# Values estimated by a neural network for real and hypothetical materials (not simulated directly)

With ML-DFT (r2SCAN), we obtain for amorphous Si50Sr25Y25 oxide (remark: a learned potential made the glass) a predicted band gap including tail states of 4.5 eV.
With ML-hybrid DFT (HSE06), we obtain for amorphous Ta59Si37Y4 oxide (remark: a learned potential made the glass) a predicted band gap including tail states of 4.9 eV.
With ML-hybrid DFT (HSE06), we obtain for non-crystalline Sb7Te35Se48S10 (remark: a learned potential made the glass) a predicted E_gap (excl. tail states) of 1.5 eV.
With ML-DFT (r2SCAN), we obtain for amorphous Si73Y17Ta10 oxynitride with 20% N (remark: a learned potential made the glass) a predicted band gap including tail states of 3.2 eV.
With ML-DFT (r2SCAN), we obtain for non-crystalline Si0.93Al0.07O1.152N0.542 (remark: a learned potential made the glass) a predicted band gap including tail states of 3.8 eV.
Calculations on non-crystalline Si0.52Sr0.48O0.808N0.475 with ML-DFT (r2SCAN) (remark: a learned potential made the glass) yield a predicted band gap including tail states of 2.8 eV.
Calculations on non-crystalline Ge19Si8Sb5Se20S48 with ML-r2SCAN+D3 (remark: a learned potential made the glass) yield a predicted E_gap (excl. tail states) of 2.2 eV.
Calculations on amorphous Si51Al49 oxynitride with 32% N with ML-hybrid DFT (HSE06) (remark: a learned potential made the glass) yield a predicted band gap including tail states of 4.5 eV.
With ML-hybrid DFT (HSE06), we obtain for non-crystalline Ta0.44Si0.39La0.17O1.067N0.712 (remark: a learned potential made the glass) a predicted band gap including tail states of 3.5 eV.
With ML-hybrid DFT (HSE06), we obtain for non-crystalline Ge55Te18Se27 (remark: a learned potential made the glass) a predicted E_gap (excl. tail states) of 1.5 eV.
With ML-hybrid DFT (HSE06), we obtain for non-crystalline Si0.61Y0.28Mg0.11O1.273N0.318 (remark: a learned potential made the glass) a predicted band gap including tail states of 4.7 eV.
With ML-hybrid DFT (HSE06), we obtain for amorphous Si39Ta27Al19Ti15 oxide (remark: a learned potential made the glass) a predicted band gap including tail states of 4.5 eV.
Calculations on non-crystalline Ga18As41Sb15Te20Se6 with ML-r2SCAN+D3 (remark: a learned potential made the glass) yield a predicted E_gap (excl. tail states) of 1.2 eV.
With ML-hybrid DFT (HSE06), we obtain for non-crystalline Ge30As11Sb7Se52 (remark: a learned potential made the glass) a predicted E_gap (excl. tail states) of 1.9 eV.
With ML-hybrid DFT (HSE06), we obtain for amorphous Ga76Ta24 oxynitride with 40% N (remark: a learned potential made the glass) a predicted band gap including tail states of 3.3 eV.
With ML-hybrid DFT (HSE06), we obtain for non-crystalline Ge4As28Te68 (remark: a learned potential made the glass) a predicted E_gap (excl. tail states) of 1.3 eV.
Calculations on non-crystalline Si0.68Al0.27Y0.05O0.939N0.601 with ML-DFT (r2SCAN) (remark: a learned potential made the glass) yield a predicted band gap including tail states of 3.5 eV.
With ML-hybrid DFT (HSE06), we obtain for non-crystalline Si0.71Ta0.29O1.614N0.354 (remark: a learned potential made the glass) a predicted band gap including tail states of 3.6 eV.
Calculations on non-crystalline (SiO2)0.925(Sc2O3)0.043(Y2O3)0.032 with ML-DFT (r2SCAN) (remark: a learned potential made the glass) yield a predicted band gap including tail states of 4.8 eV.
Calculations on amorphous Sb12Se73S15 with ML-hybrid DFT (HSE06) (remark: a learned potential made the glass) yield a predicted E_gap (excl. tail states) of 1.9 eV.
With ML-hybrid DFT (HSE06), we obtain for non-crystalline As37Te34Se29 (remark: a learned potential made the glass) a predicted E_gap (excl. tail states) of 1.6 eV.
With ML-r2SCAN+D3, we obtain for non-crystalline Ba5Sb55S40 (remark: a learned potential made the glass) a predicted E_gap (excl. tail states) of 1.3 eV.
With ML-DFT (r2SCAN), we obtain for non-crystalline (Al2O3)0.667(SiO2)0.267(TiO2)0.067 (remark: a learned potential made the glass) a predicted band gap including tail states of 3.3 eV.
Calculations on non-crystalline Ge14Te17Se69 with ML-r2SCAN+D3 (remark: a learned potential made the glass) yield a predicted E_gap (excl. tail states) of 1.4 eV.
With ML-DFT (r2SCAN), we obtain for amorphous Ta oxynitride with 5% N (remark: a learned potential made the glass) a predicted band gap including tail states of 3.2 eV.
With ML-DFT (r2SCAN), we obtain for non-crystalline Ta0.62Y0.26Al0.12O1.516N0.403 (remark: a learned potential made the glass) a predicted band gap including tail states of 3.0 eV.
Calculations on non-crystalline Sb29Te36Se35 with ML-hybrid DFT (HSE06) (remark: a learned potential made the glass) yield a predicted E_gap (excl. tail states) of 1.3 eV.
With ML-hybrid DFT (HSE06), we obtain for non-crystalline Ta14Ge13Si28S45 (remark: a learned potential made the glass) a predicted E_gap (excl. tail states) of 2.2 eV.
Calculations on non-crystalline (SiO2)0.675(La2O3)0.205(SrO)0.12 with ML-hybrid DFT (HSE06) (remark: a learned potential made the glass) yield a predicted band gap including tail states of 5.7 eV.
With ML-hybrid DFT (HSE06), we obtain for non-crystalline (SiO2)0.913(Y2O3)0.087 (remark: a learned potential made the glass) a predicted band gap including tail states of 6.0 eV.
Calculations on amorphous Ca64Si24Y12 oxide with ML-hybrid DFT (HSE06) (remark: a learned potential made the glass) yield a predicted band gap including tail states of 4.9 eV.
Calculations on amorphous Sb90Al10 oxide with ML-DFT (r2SCAN) (remark: a learned potential made the glass) yield a predicted band gap including tail states of 2.4 eV.